A fitted model's guesses for real and hypothetical materials:

ML-r²SCAN+rVV10 gives face-centered cubic Pt(110) on an orthorhombic SrBi2Ta2O9(100) substrate (remark: this method failed a lab check) an ideal work of separation (W_sep) of 1.63 J/m².